ML-DFT (r2SCAN) predicts that Al2CrFeRh2Au2 in P-3m1 has a cohesive energy (E_coh) of 4.55 eV per atom.
ML-DFT (r2SCAN) gives Ni6PtCu5 in Immm a cohesive energy (E_coh) of 4.39 eV per atom.
ML-DFT (r2SCAN) predicts that Y2Ru in I4/mmm has a cohesive energy (E_coh) of 5.19 eV per atom.
ML-DFT (r2SCAN) gives CsCo4As4 in #65 a cohesive energy (E_coh) of 3.68 eV per atom.
ML-DFT (r2SCAN) gives Ca4Rh3Si in #25 a cohesive energy (E_coh) of 4.16 eV per atom.
ML-DFT (r2SCAN) gives Sc2AuSi3 in Fmmm a cohesive energy (E_coh) of 4.91 eV per atom.
ML-DFT (r2SCAN) gives K2InTaS5 in #9 a cohesive energy (E_coh) of 4.20 eV per atom.
ML-DFT (r2SCAN) gives LaIrGa5 in #123 a cohesive energy (E_coh) of 4.18 eV per atom.
ML-DFT (r2SCAN) gives MgScHfPd in #216 a cohesive energy (E_coh) of 4.31 eV per atom.
ML-r²SCAN+rVV10 predicts that Ca2CeY5Te8 in #186 has a cohesive energy (E_coh) of 4.85 eV per atom.
ML-DFT (r2SCAN) gives Sr4Zn4C in I4/mmm a cohesive energy (E_coh) of 2.34 eV per atom.
ML-DFT (r2SCAN) gives CdPtMoO6 in P2/c a cohesive energy (E_coh) of 4.63 eV per atom.